Machine-learning estimates, not calculations

Task: estimate the ML-HSE06 result for the Nb_Hf-Co_i pair in monoclinic HfO2 (space group P21/c).
Answer: Fermi-level-dependent binding energy at the conduction band's bottom 0.26 eV